Rough figures, taken from calculations and perturbed at random

The Mg_Hf-N_O complex in monoclinic HfO2 (space group P21/c) was studied in approximate HSE06, where its E_B (neutral) equals 3.01 eV.
Within approximate HSE06, S on O's site next to interstitial Ga in beta-Ga2O3 is found to have a complex binding energy for total charge +1 of 0.73 eV.